strontium cobalt rhodium oxide (Sr$_{4}$CoRh$_{3}$O$_{12}$) in P$\bar{1}$, neutral V$_{\mathrm{O}}$, O-rich regime / ML-r2SCAN meta-GGA / ΔE$_{f}$: 2.07 eV
Be$_{4}$SiC$_{3}$ in R$\bar{3}$m, neutral V$_{\mathrm{Be}}$, Be-rich regime / ML-r2SCAN meta-GGA / ΔE$_{f}$: 1.70 eV
Ce4Ag8Sn10Te11 in P321, neutral Ag vacancy, Ag-rich / ML-r2SCAN+rVV10 / ΔE$_{f}$: 0.10 eV
Mg$_{3}$SiSn$_{2}$P$_{6}$ in P$\bar{1}$, neutral V$_{\mathrm{Mg}}$, Mg-rich regime / ML-r2SCAN meta-GGA / ΔE$_{f}$: 4.12 eV
Cr$_{9}$C$_{7}$N$_{2}$ in Amm2, neutral V$_{\mathrm{N}}$, N-rich regime / ML-r2SCAN meta-GGA / ΔE$_{f}$: 2.31 eV
strontium platinum germanide (SrPtGe) in Pnma, neutral V$_{\mathrm{Sr}}$, Sr-rich regime / ML-r2SCAN meta-GGA / ΔE$_{f}$: 2.87 eV
MgTa$_{2}$O$_{6}$ (magnesium tantalate) in Pbcn, neutral V$_{\mathrm{O}}$, O-rich regime / ML-r2SCAN meta-GGA / ΔE$_{f}$: 6.50 eV
La3NbO7 in C2221, neutral La vacancy, La-rich / ML-r2SCAN meta-GGA / ΔE$_{f}$: 12.29 eV
Ca-Ni-Zn compound Ca$_{2}$Ni$_{2}$Zn in Immm, neutral V$_{\mathrm{Ni}}$, Ni-rich regime / ML-r2SCAN meta-GGA / ΔE$_{f}$: 0.74 eV
C$_{5}$H$_{9}$N$_{2}$O$_{8}$Y in C222$_{1}$, neutral V$_{\mathrm{C}}$, C-rich regime / ML-r2SCAN meta-GGA / ΔE$_{f}$: 2.10 eV
NbPdBaKO$_{6}$ in F$\bar{4}$3m, neutral V$_{\mathrm{O}}$, O-rich regime / ML-r2SCAN+rVV10 / ΔE$_{f}$: 1.94 eV
SeFe4Pt5 in P4/mmm, neutral Se vacancy, Se-rich / ML-r2SCAN meta-GGA / ΔE$_{f}$: 0.71 eV
TaO(PO$_{4}$) (tantalum oxyphosphate) in P2$_{1}$2$_{1}$2$_{1}$, neutral V$_{\mathrm{Ta}}$, Ta-rich regime / ML-r2SCAN meta-GGA / ΔE$_{f}$: 16.49 eV
HfO$_{2}$ (hafnia) in P2$_{1}$/c, neutral V$_{\mathrm{Hf}}$, Hf-rich regime / ML-r2SCAN meta-GGA / ΔE$_{f}$: 15.87 eV
Ti-Pt compound Ti$_{3}$Pt$_{4}$ in I4/mmm, neutral V$_{\mathrm{Ti}}$, Ti-rich regime / ML-r2SCAN meta-GGA / ΔE$_{f}$: 2.99 eV
platinum chromium boride (Pt$_{21}$Cr$_{2}$B$_{6}$) in Fm$\bar{3}$m, neutral V$_{\mathrm{Pt}}$, Pt-rich regime / ML-r2SCAN meta-GGA / ΔE$_{f}$: 0.62 eV